Estimates, from a fitted model

# ML-estimated Debye temperature [K]; ML-estimated thermal conductivity [W/(m K)]; ML-estimated atomic volume [Å³ per atom]
Ho0.2Zr0.8 | 250 14.9 24.7
CsGaBr4 (cesium tetrabromogallate) (Pnma, #62) | 110 0.488 37.6
As1 In1 Se1 (Pnma, #62) | 190 2.38 25.6
Sr3Ni3P10 | 380 9.2 18.57
Fe3 Sn2 Ta2 | 360 5.8 15.69
Sc0.92Cu0.08GeRh | 360 11.0 16.32
Cu3 La1 S3 | 290 0.93 18.29
Fe2 Pd3 | 330 59 13.93
Gd1 P2 Pd3 | 250 10.3 16.18
Dy1 Fe1 P1 | 360 3.98 16.79
Ca3.5Sm0.5Bi3 | 190 0.91 31.9
Al8 La1 Lu4 | 350 16.4 20.9
Ge1 Ni2 W5 | 350 11.0 14.11
AgO2 | 310 13.6 12.13
Cu0.91Pd0.09 | 330 216 12.09
Er1 Ge2 Rh2 | 310 18.6 17.06
O1 Si1 Sr1 (P63/mmc, #194) | 400 3.85 19.44
Br1 Ir3 Pt2 | 240 22.8 16.45
B1 O1 Ti2 | 730 31.8 10.41
Mn2 O1 Ti4 | 450 6.6 13.57
Ge2 Nd1 S2 | 300 7.5 21.6
As2Co1.93Ir0.05La | 320 10.8 17.23